ML estimates (not calculations).

With ML-r²SCAN+rVV10 with HSE06 band edges, we obtain for Fm-3m BaO(100) on P-4m2 InGaSb2(100) [zincblende (110)] a valence offset (film less substrate) of -1.94 eV.
With ML-r²SCAN+rVV10 with HSE06 band edges, we obtain for P41212 TeO2(101) on I4/mmm Ba2ZnN2(101) a valence offset (film less substrate) of -2.28 eV.
With ML-r²SCAN+rVV10 with HSE06 band edges, we obtain for R-3m BaGeF6(01-12) on P4/nmm Ba2OTe(001), fit 2 a valence offset (film less substrate) of -5.89 eV.
With ML-r²SCAN+rVV10 with HSE06 band edges, we obtain for Fm-3m SnF3(100) on P63/mmc MoS2(0001) a valence offset (film less substrate) of -2.25 eV.
With ML-r²SCAN+rVV10 with HSE06 band edges, we obtain for the 4H SiC(112̄0)/MoSe₂(0001) interface a valence offset (film less substrate) of -0.69 eV.
Calculations on R-3m YOF(0001) on P21/c TaON(100) with ML-r²SCAN+rVV10 with HSE06 band edges yield a valence offset (film less substrate) of -0.88 eV.
With ML-r²SCAN+rVV10 with HSE06 band edges, we obtain for Fm-3m Mg2Ge(111) on Pnma LaYO3(100) a valence offset (film less substrate) of 3.93 eV.
Calculations on the Bi₂O₂Te(112)/MgO(100) interface with ML-r²SCAN+rVV10 with HSE06 band edges yield a valence offset (film less substrate) of 2.42 eV.